A fitted model's guesses:

ML-r2SCAN+rVV10 gives SnSe<sub>2</sub>(N<sub>2</sub>Se<sub>4</sub>) in P2<sub>1</sub>/c a ΔH<sub>f</sub> of 0.06 eV per atom.
ML-r2SCAN+rVV10 predicts that Rb<sub>4</sub>In<sub>4</sub>Te<sub>7</sub>S in P-1 has a ΔH<sub>f</sub> of -0.88 eV per atom.
ML-r2SCAN+rVV10 gives Cs2HfTe3 in Cmcm a ΔH<sub>f</sub> of -1.24 eV per atom.
ML-DFT (r2SCAN) predicts that MgScRhPt in F-43m has a ΔH<sub>f</sub> of -0.99 eV per atom.
ML-r2SCAN+U+rVV10 predicts that Cu<sub>3</sub>PtO<sub>4</sub> in Pmna has a ΔH<sub>f</sub> of -0.77 eV per atom.
ML-DFT (r2SCAN) predicts that CsLaGe2O6 in C2/c has a ΔH<sub>f</sub> of -2.41 eV per atom.
ML-DFT (r2SCAN) gives YPdCu<sub>4</sub> in F-43m a ΔH<sub>f</sub> of -0.33 eV per atom.
ML-r2SCAN+rVV10 predicts that Tl<sub>5</sub>Cu<sub>4</sub>Sc<sub>10</sub>S<sub>20</sub> in Cmcm has a ΔH<sub>f</sub> of -1.57 eV per atom.
ML-DFT (r2SCAN) gives OB<sub>12</sub>C<sub>2</sub> in Imma a ΔH<sub>f</sub> of -0.40 eV per atom.
ML-DFT (r2SCAN) gives BaPd2GaSi in P4/nmm a ΔH<sub>f</sub> of -0.68 eV per atom.
ML-DFT (r2SCAN) gives La<sub>4</sub>IrMg in F-43m a ΔH<sub>f</sub> of -0.41 eV per atom.
ML-r2SCAN+rVV10 gives SrAuO4·2H2O in C2/c a ΔH<sub>f</sub> of -1.15 eV per atom.